Estimates for ideal, clean interfaces

At the surrogate r2SCAN+rVV10 level, cubic ZrMo2(111) on top of orthorhombic aluminum tetraoxycarbide (110) (remark: this method failed a lab check: work of separation) shows an ideal work of separation of 2.21 J m-2.
According to surrogate r2SCAN+rVV10, tetragonal tantalum dioxide (101) on top of orthorhombic nickel monosilicide (001) has an ideal work of separation of 2.14 J m-2.
At the surrogate r2SCAN+rVV10 level, P63/mmc Pt2Si3(0001) on P4/mmm MnGa(001) shows an ideal work of separation of 3.48 J m-2.
According to surrogate r2SCAN+rVV10, orthorhombic Hf3AlN(001) on top of tetragonal Nb4O5(201) has an ideal work of separation of 2.99 J m-2.
At the surrogate r2SCAN+rVV10 level, cubic gallium phosphide (111)B on top of cubic zinc selenide (111)A shows an ideal work of separation of 1.91 J m-2.
According to surrogate r2SCAN+rVV10, orthorhombic ruthenium diboride (110) on top of orthorhombic neodymium scandate (100) (remark: this method failed a lab check: work of separation) has an ideal work of separation of 2.08 J m-2.
According to surrogate r2SCAN+rVV10, cubic rhodium silicide (100) on top of tetragonal thulium oxyiodide (001) (remark: this method failed a lab check: work of separation) has an ideal work of separation of 0.44 J m-2.
At the surrogate r2SCAN+rVV10 level, P4/nmm CuMnAs(100) on Pbam Ru5Si3(100) shows an ideal work of separation of 3.29 J m-2.
According to surrogate r2SCAN+rVV10, Im-3m V(100) on P21/c NdPO4(001) (remark: this method failed a lab check: work of separation) has an ideal work of separation of 2.01 J m-2.
According to surrogate r2SCAN+rVV10, Pm-3m TmAu(100) on I4/mmm Ba2ZnN2(101) (remark: this method failed a lab check: work of separation) has an ideal work of separation of 1.3 J m-2.
At the surrogate r2SCAN+rVV10 level, cubic terbium monotelluride (100) on top of cubic lead sulfide (100) (remark: this method failed a lab check: work of separation) shows an ideal work of separation of 1 J m-2.
According to surrogate r2SCAN+rVV10, cubic rubidium calcium fluoride (110) on top of tetragonal copper gallium diselenide (110) has an ideal work of separation of 0.68 J m-2.
According to surrogate r2SCAN+rVV10, Pm-3m SrMg(110) on Fd-3m Ge(110) (remark: this method failed a lab check: work of separation) has an ideal work of separation of 2.29 J m-2.
According to surrogate r2SCAN+rVV10, Pm-3m NiAl(110) on Fm-3m Rb2O(110) (remark: this method failed a lab check: work of separation) has an ideal work of separation of 1.45 J m-2.
According to surrogate r2SCAN+rVV10, cubic rhodium(110) on top of monoclinic bismuth disulfide (10-1) (remark: this method failed a lab check: work of separation) has an ideal work of separation of 2.92 J m-2.
At the surrogate r2SCAN+rVV10 level, tetragonal TiAlN2(110) [rock salt (100)] on top of cubic niobium iron antimonide (100) (remark: this method failed a lab check: work of separation) shows an ideal work of separation of 2.5 J m-2.
At the surrogate r2SCAN+rVV10 level, orthorhombic FeAl3Si2(100) on top of tetragonal CoGa3(001) shows an ideal work of separation of 2.73 J m-2.
According to surrogate r2SCAN+rVV10, hexagonal zirconium(10-10) on top of cubic gallium nitride (110) (remark: this method failed a lab check: work of separation) has an ideal work of separation of 3.19 J m-2.
According to surrogate r2SCAN+rVV10, cubic copper(100) on top of cubic niobium monoxide (100) has an ideal work of separation of 3.09 J m-2.
According to surrogate r2SCAN+rVV10, silicon carbide (110) [F-43m] on top of rhombohedral CuRhO2(10-14) has an ideal work of separation of 3.8 J m-2.
At the surrogate r2SCAN+rVV10 level, orthorhombic tin sesquisulfide (101) on top of cubic zinc sulfide (110) shows an ideal work of separation of 0.32 J m-2.
At the surrogate r2SCAN+rVV10 level, cubic ScPt(110) on top of tetragonal yttrium disilicide (103) shows an ideal work of separation of 2.17 J m-2.
At the surrogate r2SCAN+rVV10 level, Fm-3m CoSi2(110) on R-3c InF3(01-12) (remark: this method failed a lab check: work of separation) shows an ideal work of separation of 1.03 J m-2.
According to surrogate r2SCAN+rVV10, Pca21 ZrO2(100) on Pmc21 AlGaN2(010) [wurtzite (10-10)] has an ideal work of separation of 1.69 J m-2.
According to surrogate r2SCAN+rVV10, cubic V3Sn(100) on top of cubic cadmium oxide (100) (remark: this method failed a lab check: work of separation) has an ideal work of separation of 2.48 J m-2.
According to surrogate r2SCAN+rVV10, hexagonal strontium(10-11) on top of cubic sodium(100) has an ideal work of separation of 0.56 J m-2.
According to surrogate r2SCAN+rVV10, hexagonal Ta2GaC(0001) on top of cubic rubidium fluoride (100) (remark: this method failed a lab check: work of separation) has an ideal work of separation of 0.26 J m-2.
At the surrogate r2SCAN+rVV10 level, hexagonal LaGa2(0001) on top of hexagonal hafnium(0001) shows an ideal work of separation of 3.54 J m-2.
According to surrogate r2SCAN+rVV10, cubic Ta3Al2C(100) on top of hexagonal niobium diselenide (0001) has an ideal work of separation of 1.88 J m-2.
According to surrogate r2SCAN+rVV10, cubic YIr2(111) on top of hexagonal ThIr5(11-21) has an ideal work of separation of 4.3 J m-2.
At the surrogate r2SCAN+rVV10 level, orthorhombic calcium bromide (100) on top of orthorhombic bismuth trifluoride (100) shows an ideal work of separation of 0.78 J m-2.
According to surrogate r2SCAN+rVV10, tetragonal Ca4Sb2O(001) on top of cubic strontium oxide (100) has an ideal work of separation of 0.55 J m-2.